Properties predicted by machine learning for real and hypothetical materials (not first-principles results).

Q: What does ML-r²SCAN give for monoclinic RbBe<sub>2</sub>F<sub>5</sub> in C2, No. 5?
A: The m<sub>h</sub>* is 16 m_0.

Task: estimate the ML-r2SCAN+rVV10 result for NaMg2AlTe4 in I-42m.
Answer: estimated energy band gap 2.8 eV

Task: estimate the ML-r²SCAN result for Pt6Rh7 in Immm.
Answer: shear modulus of elasticity 108 GPa

Q: What does ML-r2SCAN+rVV10 give for rhombohedral lithium cobalt oxide (101̄4) covered by orthorhombic lanthanum indate (001) (remark: this method failed a lab check)?
A: The W<sub>sep</sub> is 1.5 J/m^2.